A machine-learned model estimated all of the following values to approximate the stated functional; they are not calculations or measurements. Some random noise has been added.

Evaluating the binding energy (positive if they attract) (between neutral defects) for a complex of a W interstitial defect and a Br substitutional on Sb in gallium antimonide-I with estimated HSE06 hybrid DFT gives 1.0 eV.
Modelling a Na atom occupying a Zr lattice site next to a Sb atom occupying an O lattice site in ordered Hf<sub>0.5</sub>Zr<sub>0.5</sub>O<sub>2</sub> (Pc, chemically ordered alloy) with estimated HSE06 hybrid DFT, one finds that the pair binding energy (> 0 is attractive) for neutral defects is 5.55 eV.
Method: estimated HSE06 hybrid DFT; property: pair binding energy (neutral pair from neutral constituents, isolated defects minus complex); structure: S on Ge's site next to interstitial N in zinc-blende SiGe (F-43m, an ordered alloy); value: 1.7 eV.
If estimated HSE06 hybrid DFT is used for a gallium–tungsten defect pair (Ga_Ge–W_Si) in zinc-blende GeSi (an ordered alloy), the resulting binding energy of the complex (neutral defects, positive means attraction) is 0.1 eV.
Our estimated r2SCAN+rVV10 estimate of the film-substrate work of separation (including relaxation, with the impurity remaining on the surface where it is more stable) for the Cd(0001)/B-terminated Mo$_2$B(001) interface after the addition of F at 4.1 atoms per nm² (remark: this method has passed no lab check, and failed one on pairs that react) is about 1.4 J m⁻².
The value we adopt for the estimated HSE06 hybrid DFT interstitial trapping energy (energy before capture minus energy after, neutral charge states throughout) of the S_i defect trapped by the dopant-decorated vacancy Se2V in diamond-cubic Ge is about 2.6 eV.
Based on estimated r2SCAN meta-GGA, the best-site segregation energy (interface minus semiconductor interior) for substitutional Mg on the Si site placed at the Zr$_5$Ge$_3$-on-SiGe(001) interface (remark: an idealized interface) is estimated at about -1.75 eV.
If you need the relaxed separation work for an interface holding O at an areal density of 10.3 nm^-2 between Pd(111) and tetragonal zirconia-structured ZrO$_2$(001) (remark: not checked against measurements), estimated r2SCAN meta-GGA gives 0.54 J m⁻².
What does estimated HSE06 hybrid DFT give for the complex binding energy for neutral defects (positive = bound) of the Ca_Ge–Al_Si complex in zinc-blende SiGe (ordered alloy phase)? 1.00 eV.
If you need the binding energy E_b (energy released on pairing) for neutral defects for Bi on the O site complexed with Se on the O site in alpha-quartz silicon dioxide, estimated HSE06 hybrid DFT gives about -0.02 eV.
